# Neural-network predictions for possibly hypothetical materials

Sr₂PdAu₂ (space group C2/m) by ML-r2SCAN meta-GGA -> predicted band-gap energy 0.00 eV
monolayer MoSe2 on Ag(111) by ML-r2SCAN+rVV10 -> energy per unit area to separate the interface into unrelaxed slabs 0.71 J m-2
Fd-3m Ca2Ta2O7(110) on P41212 TeO2(101) by ML-r2SCAN+rVV10 with HSE06 band edges -> valence band offset E_v(film) − E_v(substrate) 0.92 eV
Y₅Pd₂ (space group Pm) by ML-r2SCAN meta-GGA -> bulk elastic modulus 58 GPa